ML estimates for possibly hypothetical materials

[ML-r2SCAN meta-GGA] B₇AsO₁₂ in P2₁/c, for T = 300 K: median τph (heat carriers) = 3.57 ps
[ML-r2SCAN meta-GGA] La3ScS6 in Cmc21, at 300 K: median τph (heat carriers) = 20.7 ps
[ML-r2SCAN+U] TlB₂F₈ in C2/c, for T = 300 K: median τph (heat carriers) = 1.42 ps
[ML-r2SCAN meta-GGA] Sr₂Nd₂SiO₇ in P4̄2₁m, for T = 300 K: median τph (heat carriers) = 7.1 ps